Machine-learning estimates, not calculations

Task: estimate the ML-predicted r2SCAN+rVV10 result for β′-NbRu(101) on tetragonal CuMnAs(100).
Answer: work of separation 3.37 J/m²

Q: What does ML-predicted r2SCAN+rVV10 give for cubic ScPd₃(110) on tetragonal Sn(100)?
A: The work of separation is 2.76 J/m².

Task: estimate the ML-predicted r2SCAN+rVV10 result for R-3m RbNdSe2(0001) on F-43m InP(111)B.
Answer: work of separation 0.55 J/m²

Task: estimate the ML-predicted r2SCAN+rVV10 result for Pm-3n Mo3Si(100) on P213 PtAl(111).
Answer: work of separation 4.16 J/m²

Q: What does ML-predicted r2SCAN+rVV10 give for rhombohedral Ba₃Nb₂O₈(011̄2) on orthorhombic Ag₂SO₄(011)?
A: The work of separation is 1.04 J/m².

Task: estimate the ML-predicted r2SCAN+rVV10 result for cubic PbS(100) on monoclinic NdSe₂(100).
Answer: work of separation 0.83 J/m²

Task: estimate the ML-predicted r2SCAN+rVV10 result for hexagonal Pd₂Ge(112̄1) on hexagonal MoN(112̄0).
Answer: work of separation 2.67 J/m²

Q: What does ML-predicted r2SCAN+rVV10 give for C15 LuIr₂(100) on tetragonal FePt(100)?
A: The work of separation is 4.15 J/m².

Q: What does ML-predicted r2SCAN+rVV10 give for C40 TaGe₂(0001) on tetragonal Nb₅Si₃(110)?
A: The work of separation is 3.77 J/m².

Q: What does ML-predicted r2SCAN+rVV10 give for Ca(111) on K-ended KMgF₃(001) (remark: this method failed a lab check: a work of adhesion's change between two substrates)?
A: The work of separation is 0.25 J/m².

Task: estimate the ML-predicted r2SCAN+rVV10 result for orthorhombic CaZrO₃(100) on rhombohedral SrCN₂(011̄2).
Answer: work of separation 1.32 J/m²

Task: estimate the ML-predicted r2SCAN+rVV10 result for P4/mmm NbIr(101) on I4/mmm Sr4As2O(101) (remark: this method failed a lab check: work of separation).
Answer: work of separation 1.67 J/m²

Task: estimate the ML-predicted r2SCAN+rVV10 result for I222 Ag2BaSnS4(010) on Cmcm La3TaO7(110).
Answer: work of separation 0.94 J/m²

Q: What does ML-predicted r2SCAN+rVV10 give for pyrite-type PdAs₂(100) on α-Pt₂Si(112)?
A: The work of separation is 1.94 J/m².

Task: estimate the ML-predicted r2SCAN+rVV10 result for Pm-3m NbRh3(111) on I4/mmm MoSi2(110).
Answer: work of separation 4.91 J/m²

Q: What does ML-predicted r2SCAN+rVV10 give for P-6m2 WC(10-10) on F-43m BeTe(100) (remark: this method failed a lab check: work of separation)?
A: The work of separation is 1.5 J/m².

Q: What does ML-predicted r2SCAN+rVV10 give for orthorhombic CoGe₂(201) on CrB-type TaB(111)?
A: The work of separation is 3.22 J/m².

Q: What does ML-predicted r2SCAN+rVV10 give for cubic CuI(110) on cubic SnF₃(100)?
A: The work of separation is 0.26 J/m².

Q: What does ML-predicted r2SCAN+rVV10 give for tetragonal TiAlN₂(001) [rock salt (100)] on cubic Pd₁₃Te₃(100)?
A: The work of separation is 2.64 J/m².

Q: What does ML-predicted r2SCAN+rVV10 give for L12 ThRh₃(100) on orthorhombic LaRh(010)?
A: The work of separation is 3.6 J/m².

Q: What does ML-predicted r2SCAN+rVV10 give for trigonal Ti₆O(0001) on tetragonal TaP(101)?
A: The work of separation is 4.71 J/m².

Task: estimate the ML-predicted r2SCAN+rVV10 result for orthorhombic BaBr₂(100) on tetragonal Zr₃GeO₈(001).
Answer: work of separation 0.52 J/m²

Q: What does ML-predicted r2SCAN+rVV10 give for cubic ScAl₃(100) on hexagonal PdTe(101̄0)?
A: The work of separation is 1.97 J/m².

Q: What does ML-predicted r2SCAN+rVV10 give for Pm-3m VTc(100) on P6/mmm TaB2(10-12)?
A: The work of separation is 5.86 J/m².